Surrogate-model predictions

ML-estimated r2SCAN+rVV10 run on CdF₂ (111) (Fm3̄m) with a NaLuS₂ (0001) (R3̄m) overlayer finished: work per unit area to separate the interface into two free surfaces = 0.64 J/m^2
ML-estimated r2SCAN+rVV10 run on TiC (100) (Fm3̄m) with a Nb₂B₃ (111) (Cmcm) overlayer finished: work per unit area to separate the interface into two free surfaces = 3.01 J/m^2